# A fitted model's guesses for real and hypothetical materials (not simulated directly)

compound & symmetry & functional & result \\
\hline
tetragonal AlAg$_{8}$ & I4/mmm, tetragonal & ML-DFT-r2SCAN & imaginary part of the interband dielectric function at 1.25 eV 8.2 \\
monoclinic RhZr$_{3}$C$_{4}$ & C2/m, monoclinic & ML-DFT-r2SCAN & lowest bulk plasmon energy 17.0 eV \\
monoclinic VMn$_{2}$Ti$_{3}$O$_{10}$ & C2/m, monoclinic & ML-r2SCAN+U shifted to the HSE06 gap & static electronic birefringence 0.154 \\
rhombohedral TiICl & R3m, rhombohedral & ML-r2SCAN+rVV10 & predicted electronic band gap E$_{g}$ with SOC included 0.79 eV \\